Mn2FeRh3 [P4/mmm] by ML-DFT-r2SCAN => room-temperature resistivity 10.7 μΩ cm
Zn3Au2 [P4/mbm] by ML-PBEsol with spin–orbit coupling => room-temperature resistivity 11.9 μΩ cm
Sc2Fe3Al [R-3m] by ML-DFT-r2SCAN => room-temperature resistivity 37.1 μΩ cm
Co2Pd6Cu [Fmmm] by ML-PBEsol with spin–orbit coupling => room-temperature resistivity 3.97 μΩ cm
RuZn3 [Pm-3m] by ML-DFT-PBEsol => room-temperature resistivity 10.8 μΩ cm
Y3Al2InRe3Pt5 [P21/m] by ML-PBEsol with spin–orbit coupling => room-temperature resistivity 88 μΩ cm
Ba14Sr14Ir2Rh [Fm-3m] by ML-DFT-r2SCAN => room-temperature resistivity 72 μΩ cm
ScAgZnSn [Pmmm] by ML-DFT-PBEsol => room-temperature resistivity 14.9 μΩ cm
CaCo2Si2 [I4/mmm] by ML-DFT-PBEsol => room-temperature resistivity 10.8 μΩ cm
SmIr2Ge2 [P4/nmm] by ML-DFT-r2SCAN => room-temperature resistivity 51 μΩ cm
CaRh4Ge2 [P42/mnm] by ML-DFT-r2SCAN => room-temperature resistivity 36.1 μΩ cm
LaNi4In6 [I-42m] by ML-DFT-r2SCAN => room-temperature resistivity 44.3 μΩ cm
Ni6SnSb [Pmm2] by ML-DFT-r2SCAN => room-temperature resistivity 12.4 μΩ cm
CaY2Sn2 [P4/nmm] by ML-PBEsol with spin–orbit coupling => room-temperature resistivity 71 μΩ cm
NiPt [Cmmm] by ML-DFT-PBEsol => room-temperature resistivity 4.9 μΩ cm
Mg2ZnIr2Ag [P-3m1] by ML-DFT-r2SCAN => room-temperature resistivity 9.0 μΩ cm
ZrPt2In [P63/mmc] by ML-DFT-r2SCAN => room-temperature resistivity 28.7 μΩ cm
Li2RhAl [F-43m] by ML-DFT-r2SCAN => room-temperature resistivity 7.8 μΩ cm
Y3Mg3Co [Fd-3m] by ML-PBEsol with spin–orbit coupling => room-temperature resistivity 117 μΩ cm
Cu4Mn [I4/m] by ML-DFT-r2SCAN => room-temperature resistivity 5.2 μΩ cm
Ca3Cu2Zn4 [C2/m] by ML-DFT-r2SCAN => room-temperature resistivity 17.6 μΩ cm
Nb2MnFe3 [P63/mmc] by ML-PBEsol with spin–orbit coupling => room-temperature resistivity 104 μΩ cm
YNi2Al2 [C2/c] by ML-DFT-r2SCAN => room-temperature resistivity 27.9 μΩ cm
TiCu2Sb [Pm-3n] by ML-PBEsol with spin–orbit coupling => room-temperature resistivity 45.4 μΩ cm